Output of a DFT surrogate:

Within ML-r²SCAN, ScTa2 (C2/m) is found to have a resistivity at 300 K of 82 μΩ cm.
Within ML-r²SCAN, In₄Sb₃Se (I4̄2m) is found to have a resistivity at 300 K of 63 μΩ cm.
AlB₄CHf₃ (P6̄m2) was studied in ML-r²SCAN, where its resistivity at 300 K equals 17.9 μΩ cm.
Within ML-r²SCAN, Al₅Ba₅Pb (P6̄m2) is found to have a resistivity at 300 K of 83 μΩ cm.